compound	space group	case	method	remark	result
crystalline MoNb on top of a-Al₂O₃	-	-	ML-r2SCAN meta-GGA	a learned potential made the glass	unrelaxed work of separation 2.5 J/m²
LiTa3O8	Cmcm	-	ML-r2SCAN meta-GGA	-	estimated band gap 3.7 eV
CsMoTcO7	Cmc21	-	ML-r²SCAN+U	-	shear modulus 14 GPa
orthorhombic MgCd₂S₃ (magnesium cadmium sulfide)	Imm2	V_Mg center, in the growth that favours it most	ML-r²SCAN with HSE06 band edges	further charges may be stable	formation energy with Fermi level in mid gap 2.2 eV
trigonal TiNb₆Mo₃ intermetallic	P3̄1m	(21̄1̄2) slab	ML-r2SCAN meta-GGA	-	work function 4.0 eV
amorphous Si₀.₅₂Al₀.₁₉Ca₀.₁₇Ti₀.₁₂O₁.₇₄	-	-	ML-r²SCAN+rVV10	a learned potential made the glass	Young's modulus 75 GPa
SrSnO₃/NaNbₓSb₁₋ₓO₃ (x = 0.75) heterojunction on SrTiO₃(001)	-	-	an ML model of a dielectric-dependent hybrid with spin–orbit coupling	this method failed a lab check	hole barrier from the first layer into the second -0.4 eV
amorphous Te₀.₅₄Ta₀.₄₆O₂.₂₃	-	-	ML-r2SCAN meta-GGA	a learned potential made the glass	static dielectric constant 22
film of IrGe on GaP(110)	-	-	ML-r²SCAN with HSE06 band edges	this method failed a lab check	electron barrier 1.4 eV
Na2LiHf3V3O12	P1	(100) surface	ML-r2SCAN meta-GGA	-	surface energy 1.1 J/m²
film of VNi₃ on AlGaN₂(0001)	-	-	ML-r2SCAN meta-GGA	-	interface energy 2.0 J/m²
CdCaNiF6	P-31c	-	ML-r²SCAN+U	-	formation energy -3.0 eV per atom
amorphous S81Ti19 oxynitride with 12% N	-	-	an ML model of a learned potential	-	density 3.1 g/cm³
rhombohedral Ta₃S₈ (tantalum sulfide)	R3̄	(101̄4) slab	ML-r²SCAN+rVV10	-	work function 5.7 eV
Rh (rhodium)	-	copper dissolved at low concentration	ML-r2SCAN meta-GGA	-	heat of solution from its element 0.3 eV
amorphous Ge30Te22S30Se18	-	-	ML-r²SCAN with HSE06's shift	a learned potential made the glass; this method failed a lab check	estimated Tauc gap 1.2 eV